Throughout this document, values are a machine-learned model's estimates of what the named functional would produce, not calculations or measurements. Some random noise has been added.

When Al (111) deposited over 6.8e14 atoms/cm² of manganese on Si3N4 (10-10) (β-silicon nitride structure) (remark: not checked against measurements) is treated with ML-predicted DFT-r2SCAN, the work of separation (relaxed, with the impurity staying on whichever surface gives the lower energy) is 2.4 J/m².
If ML-predicted DFT-HSE06 is used for Cd on Ge's site next to H on Si's site in zinc-blende SiGe (F-43m, an ordered alloy), the resulting binding energy (positive if they attract) (between neutral defects) is 1.8 eV.
The segregation energy (best interface site versus semiconductor bulk, negative values favour pile-up) obtained with ML-predicted DFT-r2SCAN for a single scandium interstitial at the interface between SiO2 and Si (100) (remark: an idealized interface; a learned potential made the glass) is about -2.5 eV.
We report the ML-predicted DFT-HSE06 binding energy of the complex (neutral pair from neutral constituents, positive if bound) for the Li_i-Se_Ge complex in Ge as about 0.5 eV.
Property: bulk-to-interface segregation energy; system: one vanadium atom in an interstitial position in the interfacial region of ZrMo2/SiGe (100) (remark: an idealized interface); ML-predicted DFT-r2SCAN value: -2.3 eV.
For the S_i defect at the boundary between Si (100) and a film of Er5Si3 (remark: an idealized interface), the segregation energy per dopant atom at the ML-predicted DFT-r2SCAN level of theory is -6.21 eV.
For Ti2AlC on SiGe (100) with a substitutional tellurium atom at the interface (remark: an idealized interface), the ML-predicted DFT-r2SCAN interfacial dopant segregation energy is -2.8 eV.
Property: pairing energy (isolated defects minus complex) for neutral pair from neutral constituents; system: a Mn–Ti defect pair (Mn_{i}–Ti_{i}) in 2H-WS2; ML-predicted DFT-HSE06 value: about 1.5 eV.
If ML-predicted DFT-HSE06 is used for a Ti–Ti defect pair (Ti_Si–Ti_Si) in diamond cubic elemental silicon (Fd-3m), the resulting pair binding energy (energy released on pairing) for neutral pair from neutral constituents is 1.7 eV.
At the ML-predicted DFT-r2SCAN level, the bulk-to-interface transfer energy (dopant energy at the best interface site minus that in the semiconductor) for Er3Si5 on Si (110) with the beryllium-on-Si substitution at the interface (remark: an idealized interface) is about -1.51 eV.
With ML-predicted DFT-HSE06, the cluster binding energy (isolated neutral vacancy and dopants minus the neutral cluster) for a cluster of two Ga and two Sn substituted next to a vacancy in diamond-cubic germanium (Fd-3m, no. 227) is 2.4 eV.
For interstitial cobalt at an interface site in the CoSi2 (fluorite type)/Si (111) stack (remark: an idealized interface), we find the ML-predicted DFT-r2SCAN segregation energy per dopant atom to be -2.5 eV.
What does ML-predicted DFT-HSE06 give for the binding energy (positive if they attract) (between neutral defects) of an As–Mo defect pair (As_Ge–Mo_Ge) in diamond-cubic Ge (Fd-3m)? 1.51 eV.
Based on ML-predicted DFT-r2SCAN, the dopant segregation energy (best interface site relative to the semiconductor interior, negative if the interface is preferred) for beryllium substituting for Ge at the YPt3 (relaxed from COD 1537937)/Ge (111) interface (remark: an idealized interface) is estimated at -0.89 eV.
Q: What is the ML-predicted DFT-HSE06 binding energy (positive = bound) for neutral defects for Nb on Ge's site next to interstitial Cr in diamond-cubic Ge (Fd-3m)? A: 1.9 eV.
